| Compound | Symmetry | Theory | Elastic modulus [GPa] |
|---|---|---|---|
| LiInSnO4 | P4122 | ML-r2SCAN+rVV10 | 136 |
| Rh2NiMn | P4/mmm | ML-r²SCAN | 257 |
| BeAl2 | I4/mcm | ML-PBEsol | 120 |
| GdMg7Ni12O31F | Cm | ML-r2SCAN+U | 167 |
| InTl3I12 | P41212 | ML-r2SCAN+U+rVV10 | 14.6 |
| PtPd4Ga | P-6 | ML-r²SCAN | 131 |
| Au5LiSi | P4/mmm | ML-r²SCAN | 74 |
| Zn2Ir2LaSr | P3m1 | ML-r²SCAN | 68 |
| La2SbO5F | P21/c | ML-r²SCAN | 146 |
| FTlHCO3 | C2 | ML-r2SCAN+rVV10 | 33.7 |
| ordered Ti0.5Hf0.5N2H2 | Pmma | ML-r2SCAN+rVV10 | 90 |
| Na8CaPd | Cmcm | ML-r²SCAN | 12.4 |
| In3NbTi4 | I4/mmm | ML-r²SCAN | 132 |
| SrPd5OsO11 | Pnma | ML-r2SCAN+U | 170 |
| Al6Ca2BaC6 | Pnma | ML-r²SCAN | 221 |
| Rh3Ni4Cu3Cr3Al3 | P2/m | ML-PBEsol | 238 |
| MoP2 | Pnma | ML-r²SCAN | 298 |
| ordered K0.5Li0.5AlCl4 | R-3 | ML-r2SCAN+rVV10 | 19.5 |
| SnInSbO6 | P-31c | ML-r2SCAN+U | 211 |
| CaRh6SiAs3 | P-6m2 | ML-r²SCAN | 199 |
| LaZr2Rh | Pnma | ML-r²SCAN | 69 |
| GaIr2Ba6 | P-31m | ML-r²SCAN | 18.3 |
| In2Rh | Fm-3m | ML-r²SCAN | 85 |
| IrBi3Ge4Te12 | R3 | ML-r2SCAN+rVV10 | 37.9 |
| Zn3Mn4Rb9H22 | P1 | ML-r2SCAN+rVV10 | 25.6 |
| C16H2O6N16Se18Mo2 | P-1 | ML-r2SCAN+D4 | 15.2 |
| MgSeO3 | Pnma | ML-r²SCAN | 147 |
| Mg7O6S | P21 | ML-r²SCAN | 162 |
| In3Zn2Y2Se9 | P1 | ML-r2SCAN+rVV10 | 43.9 |
| Fe7Ag2Y3 | R-3m | ML-r²SCAN | 118 |
| Cu2FePO6 | P1 | ML-r2SCAN+U | 156 |
| ZnTi6Ca2 | P1 | ML-LDA | 74 |